# Estimates from a network trained on simulations for possibly hypothetical materials (not first-principles results)

With ML-r2SCAN+rVV10 with HSE06 band edges, we obtain for rhombohedral RbErO2(0001) on top of orthorhombic Rb2PtS2(011), coincidence cell 2 (remark: 4f levels left out) a valence band offset ΔE_v (positive if lower in Rb2PtS2) of -0.37 eV.

With ML-DFT (r2SCAN), we obtain for Sr5Si2N6 (C2/c) a hole effective mass of 1.99 mₑ.

With ML-r2SCAN, without spin-orbit coupling, over all directions, we obtain for CsTaO(OH)4 (P-1) a CBM effective mass of 2.43 mₑ.

Calculations on Ba8Dy3Mg6Rh2S11 (Pm) with ML-r2SCAN+rVV10 (remark: 4f levels left out) yield a predicted energy gap of 0.00 eV.

With ML-DD-RSH-CAM, we obtain for CaTiO3 (R-3) a predicted energy gap of 6.87 eV.

Calculations on Ba5Er2Gd2ZrS13 (P63/mmc) with ML-DFT (r2SCAN) yield a hole effective mass of 1.17 mₑ.

With ML-DFT-PBEsol, we obtain for HfWSi (P-62m) a resistivity ρ at 300 K of 54 μΩ-cm.

With ML-r2SCAN+rVV10 with HSE06 band edges, we obtain for tetragonal Ca2ZnN2(001) on top of hexagonal MoSe2(0001) a valence band offset ΔE_v (positive if lower in MoSe2) of 0.77 eV.

Calculations on a-Ga2O3-MgO (molar ratio 86.9:13.1) with ML-DFT (r2SCAN) (remark: a learned potential made the glass) yield a formation energy per atom (ΔE_f) of -2.27 eV per atom.

Calculations on a-Se49Zr44In7 with ML-r2SCAN+rVV10 (remark: a learned potential made the glass) yield a tensile modulus of 67 GPa.

With ML-r2SCAN and r2SCAN+rVV10, we obtain for ordered La2Se0.5S2.5 (Immm) an electronic part of the relative permittivity (ε_el) of 6.05.

Calculations on the (20-21) surface of MgTiO3 (P63/mmc) with ML-DFT (r2SCAN) yield a surface energy of 1.11 J/m².

With ML-r2SCAN+rVV10, we obtain for Ge12H44Cl6N6O4 (P-1) a hole effective mass of 3.5 mₑ.

Calculations on the (010) surface of LaMnSbO6 (Pna21) (from the bulk band edges) with ML-hybrid DFT (HSE06) yield an E_vac − E_VBM of 7.90 eV.

Calculations on CaMg(OH)4·H2O (P-1) with ML-DFT (r2SCAN) yield an electronic part of the relative permittivity (ε_el) of 2.41.

With ML-DFT (r2SCAN), we obtain for the Sc3Bi/SiO2 interface (remark: a learned potential made the glass; this method failed a lab check) an effective gate work function φ_m,eff of 3.44 eV.

With an ML model of a dielectric-dependent hybrid + SOC, we obtain for the CaSnO3–SrZr0.75Sn0.25O3 heterointerface, pseudomorphic on KNbO3(001) (remark: this method failed a lab check) a valence band offset ΔE_v (positive if lower in SrZr0.75Sn0.25O3) of -0.20 eV.

With ML-DFT (r2SCAN), we obtain for Ga3Cu3Ni2 (P4/nmm) a resistivity ρ at 300 K of 9.2 μΩ-cm.

With ML-DFT (r2SCAN), we obtain for CdHC5O4 (C2/m) a hole effective mass of 3.5 mₑ.

With ML-r2SCAN+rVV10, we obtain for the (100) surface of SrPtSn (Pnma) a workfunction of 2.45 eV.

Calculations on V2AlC on an AlP(001) substrate with ML-DFT (r2SCAN) yield an interface energy E_int of 0.95 J/m².

Calculations on Nb on Hf's site in Ca2Al2Hf2O9 (Pbcn) with ML-r2SCAN with HSE06 band edges (remark: further charges may be stable) yield a charge-state transition level (0/-) referenced to the VBM of 5.19 eV.

Calculations on C on O's site in BPO4 (I-4) (in the growth that favours it most) with ML-r2SCAN with HSE06 band edges (remark: further charges may be stable) yield a formation energy for E_F in the middle of the band gap of 4.46 eV.

Calculations on Mg4CaS5 (R-3m) with ML-r2SCAN+rVV10 yield a bulk modulus B_0 of 77 GPa.

Calculations on the (0 1 0) face of Zn12Ga7Se2 (C2/m) with ML-DFT-PBEsol yield a surface energy of 0.58 J/m².

With ML-DFT (r2SCAN), we obtain for Y2CaO4 (C2/m) a r2SCAN-calculated ε_inf of 3.69.

With ML-DFT (r2SCAN), we obtain for CaNi2Ga2 (P4/nmm) a Drude plasma energy ħΩ_p of 4.69 eV.

With ML-r2SCAN+rVV10, we obtain for AgInP2Se6 (P-31c) (remark: without LO-TO splitting) a highest optical phonon frequency at Γ of 459 cm⁻¹.

Calculations on TlSb4F13 (I-4) with ML-DFT (r2SCAN) (remark: without LO-TO splitting) yield a highest optical phonon frequency at Γ of 568 cm⁻¹.

Calculations on Ba2PdZrO6 (Fm-3m) with ML-DFT (r2SCAN) yield a ΔE_f of -2.63 eV per atom.

With an ML model of a learned potential, we obtain for amorphous Sb79Y17La4 oxide a mass per unit volume of 4.65 g/cc.

With ML-r2SCAN+rVV10 with HSE06 band edges, we obtain for a Tl(0001)/andalusite-structured Al2SiO5(101) stack an E_c − E_F at the interface of 2.28 eV.